ML estimates for possibly hypothetical materials

ML-HSE06 hybrid DFT gives monoclinic Mg16Cr7P24Te (#6) a predicted energy band gap of 0.00 eV.

ML-r2SCAN with HSE06 band edges predicts that Na on Ge's site in NaTbGeO4 (Pnma) (in the growth that favours it most) (remark: further charges may be stable) has a defect formation energy E^f for a mid-gap Fermi level of 3.52 eV.

ML-r2SCAN+rVV10 gives glassy PbO-Bi2O3-WO3-Nb2O5 (18.2 mol% WO3, 12.1 mol% Bi2O3 and 9.1 mol% Nb2O5, balance PbO) (remark: a learned potential made the glass) a modulus of elasticity of 34.3 GPa.

ML-r2SCAN meta-GGA gives glassy Al2O3-SiO2-SrO (30.7 mol% Al2O3 and 27.5 mol% SrO, balance SiO2) (remark: a learned potential made the glass) an energy of formation of -3.14 eV atom⁻¹.